Approximate values: calculated results with some random noise added.

The approximate hybrid DFT (HSE06) result for the metastable (−1/−2) level's depth below the conduction band minimum of Al on Zr's site next to interstitial F in monoclinic ZrO2 (P21/c) (remark: Al_Zr–F_i can rearrange into a lower defect) is about 3.62 eV.
What does approximate hybrid DFT (HSE06) give for the Eb (neutral pair from neutral constituents, positive = bound) of Mg on Ga's site next to Mg on Ga's site in zinc-blende GaAs (F-43m)? -0.65 eV.
For a GaN/In0.0625Al0.5Ga0.4375N heterostructure, pseudomorphic on GaN(0001), approximate HSE06 + SOC gives the conduction-band offset (In0.0625Al0.5Ga0.4375N minus GaN) as about 0.21 eV.
Evaluating the valence-band offset (SnSe2 minus Mo0.75W0.25S2) for a W0.25Mo0.75S2/SnSe2 van der Waals heterostructure (remark: this method failed a lab check: barrier for holes) with approximate r2SCAN+rVV10 with HSE06 band edges gives -0.33 eV.
The conduction-band offset (LaAl0.5Lu0.5O3 minus PbHf0.5Ti0.5O3) obtained with approximate dielectric-dependent hybrid + SOC for a PbTi0.5Hf0.5O3/LaLu0.5Al0.5O3 heterostructure, pseudomorphic on PbHf0.5Ti0.5O3(001) (remark: this method failed a lab check: barrier for electrons) is about 2.58 eV.
What does approximate DFT (r2SCAN) give for the (+1/0) level relative to the valence band maximum of Ga on Zr's site next to Si on Zr's site in monoclinic ZrO2 (P21/c) (remark: the host may rearrange around Ga_Zr–Si_Zr(+1))? 0.20 eV.
If approximate HSE06 + SOC is used for AlAs0.6875P0.3125/Al0.75Ga0.25As on GaAs(001), the resulting conduction-band offset (Al0.75Ga0.25As minus AlAs0.6875P0.3125) is 0.1 eV.
The entry for a GaSe/HfNBr van der Waals heterostructure (remark: this method failed a lab check: barrier for holes) records the approximate r2SCAN+rVV10 with HSE06 band edges valence-band offset (HfNBr minus GaSe) as -0.66 eV.
The approximate hybrid DFT (HSE06) data give the Eb ((F_O-La_Zr) (q = 0) formed from F_O (q = +1) + La_Zr (q = -1), positive = bound) for the F_O-La_Zr associate in zircon-type ZrSiO4 as about 1.0 eV.
Going by approximate hybrid DFT (HSE06), the Eb (neutral pair from neutral constituents, positive = bound) for the Be_Ga-Zn_Ga associate in CuAu-I ordered In0.5Ga0.5As (P-4m2, long-range-ordered alloy) should be about 0.17 eV.
Result for the C_O-Ti_Hf associate in ordered Hf0.5Zr0.5O2 (Pc, long-range-ordered alloy), approximate hybrid DFT (HSE06) level, Eb ((C_O-Ti_Hf) (q = -2) formed from C_O (q = -2) + Ti_Hf (q = 0), positive = bound): about 0.81 eV.
